Machine-learning estimates for real and hypothetical materials.

Task: estimate the ML-r2SCAN with HSE06 band edges result for the Zr_{Sc} defect in scandium gallium carbide (ScGa3C3) (P6_3/mmc, no. 194) (optimal growth conditions for forming the defect) (remark: further charges may be stable).
Answer: defect formation energy ΔH_D,q (q = +1, E_F = E_V) -0.28 eV

Task: estimate the ML-r2SCAN+rVV10 result for tin niobium oxide (Sn2Nb2O7) (C2/c, no. 15).
Answer: magnetic moment 0.000 Bohr magnetons per atom

Q: What does ML-DFT (r2SCAN) give for Y8RhPd8Bi7 intermetallic (F-43m, no. 216)?
A: The interband part of Im ε(ω) at a photon energy of 3 eV is 13.8.

Q: What does ML-DFT (r2SCAN) give for Na4Sr4CaSc3Au8 (P42/mnm)?
A: The atomic volume is 27.0 Å³ per atom.

Q: What does ML-DFT (r2SCAN) give for nickel tin arsenide (NiSnAs) (Pmn2_1, no. 31)?
A: The spin polarization of the current is 18 %.

Q: What does ML-DFT (r2SCAN) give for NaGdSn intermetallic (P6_3mc, no. 186)?
A: The magnetic moment is 0.015 Bohr magnetons per atom.

Task: estimate the ML-r2SCAN+rVV10 result for the (100) surface of BaPd2S4 (P21/m).
Answer: predicted E_g(surface) 0.71 eV

Task: estimate the ML-DFT (r2SCAN) result for MgNb2Sn intermetallic (P4/mmm, no. 123).
Answer: ε′(633 nm) 2.5